At the ML-r²SCAN+rVV10 level, P-3m1 SrMg2Sb2(10-11) on Pm-3m YZn(100), fit 3 (remark: this method failed a lab check) shows a work of separation of 1.40 J/m².

At the ML-r²SCAN+rVV10 level, ScPt(110) [Pm3̄m] with an Al(111) [Fm3̄m] overlayer (remark: this method failed a lab check) shows a work of separation of 2.41 J/m².

At the ML-r²SCAN+rVV10 level, K₂Se(111) [Fm3̄m] with a Zr(101̄1) [P6₃/mmc] overlayer (remark: this method failed a lab check) shows a work of separation of 0.64 J/m².

According to ML-r²SCAN+rVV10, Cu₃AsS₄(010) [Pmn2₁] with a TiN(100) [Fm3̄m] overlayer (remark: this method failed a lab check) has a work of separation of 1.25 J/m².

At the ML-r²SCAN+rVV10 level, BaTiO₃(110) [P4mm] with a LiCl(100) [Fm3̄m] overlayer (remark: this method failed a lab check) shows a work of separation of 0.72 J/m².

At the ML-r²SCAN+rVV10 level, AuSn(101̄1) [P6₃/mmc] with a HfSiO₄(100) [I4₁/amd] overlayer (remark: this method failed a lab check) shows a work of separation of 0.74 J/m².

At the ML-r²SCAN+rVV10 level, K₂S(111) [Fm3̄m] with a TiW(100) [Fd3̄m] [bcc (100)] overlayer (remark: this method failed a lab check) shows a work of separation of 0.60 J/m².

According to ML-r²SCAN+rVV10, Mg(0001) [P6₃/mmc] with a MoS₂(0001) [P6₃/mmc] overlayer (remark: this method failed a lab check) has a work of separation of 0.62 J/m².

According to ML-r²SCAN+rVV10, La₃TaO₇(001) [Cmcm] with a La(100) [Fm3̄m] overlayer (remark: this method failed a lab check) has a work of separation of 1.65 J/m².

At the ML-r²SCAN+rVV10 level, ScPt(111) [Pm3̄m] with a MgS(100) [Fm3̄m] overlayer (remark: this method failed a lab check) shows a work of separation of 1.30 J/m².

At the ML-r²SCAN+rVV10 level, P63/mmc Os(10-11) on P42/nmc ZrO2(001) (remark: this method failed a lab check) shows a work of separation of 1.91 J/m².

At the ML-r²SCAN+rVV10 level, BaSnO₃(100) [Pm3̄m] with a La(0001) [P6₃/mmc] overlayer (remark: this method failed a lab check) shows a work of separation of 3.61 J/m².

At the ML-r²SCAN+rVV10 level, RuTe₂(110) [Pa3̄] with a CuAlS₂(110) [I4̄2d] overlayer (remark: this method failed a lab check) shows a work of separation of 0.70 J/m².

According to ML-r²SCAN+rVV10, MgAl₂O₄(110) [Fd3̄m] with a TmOI(001) [P4/nmm] overlayer (remark: this method failed a lab check) has a work of separation of 0.28 J/m².

At the ML-r²SCAN+rVV10 level, KSmS₂(101̄4) [R3̄m] with a MgAu(110) [Pm3̄m] overlayer (remark: this method failed a lab check) shows a work of separation of 0.72 J/m².

At the ML-r²SCAN+rVV10 level, R-3m Bi2Te2S(0001) on R-3m As(0001) (remark: this method failed a lab check) shows a work of separation of 0.33 J/m².

At the ML-r²SCAN+rVV10 level, CdZnTe₂(100) [P4̄m2] [zincblende (110)] with a Ni₃S₂(101̄1) [R32] overlayer (remark: this method failed a lab check) shows a work of separation of 0.53 J/m².

At the ML-r²SCAN+rVV10 level, SrO(100) [Fm3̄m] with a Ga₂O₃(100) [C2/m] overlayer (remark: this method failed a lab check) shows a work of separation of 0.80 J/m².

At the ML-r²SCAN+rVV10 level, BaTiO₃(100) [P4mm] with a SnTe(100) [Fm3̄m] overlayer (remark: this method failed a lab check) shows a work of separation of 0.60 J/m².

At the ML-r²SCAN+rVV10 level, MoB₂(101̄4) [R3̄m] with a MgI₂(0001) [P3̄m1] overlayer, fit 2 (remark: this method failed a lab check) shows a work of separation of 0.37 J/m².

At the ML-r²SCAN+rVV10 level, Ge(110) [Fd3̄m] with a Sr₃SnO(110) [Pm3̄m] overlayer (remark: this method failed a lab check) shows a work of separation of 1.43 J/m².

At the ML-r²SCAN+rVV10 level, KHoS₂(101̄4) [R3̄m] with a Pd(100) [Fm3̄m] overlayer (remark: this method failed a lab check) shows a work of separation of 1.67 J/m².

At the ML-r²SCAN+rVV10 level, Fd-3m Ti2C(100) on Pm-3m CsCl(100) (remark: this method failed a lab check) shows a work of separation of 0.48 J/m².

At the ML-r²SCAN+rVV10 level, Pt₂B(0001) [P6₃/mmc] with a ZnF₂(100) [P4₂/mnm] overlayer (remark: this method failed a lab check) shows a work of separation of 0.87 J/m².